Estimated by a model fitted to DFT

compound	symmetry	case	functional	pair binding energy at total charge +1 [eV]
zinc-blende InP	F-43m	Zr_In substitutional defect and a single In atom replacing P on neighbouring sites	ML-predicted HSE06	0.35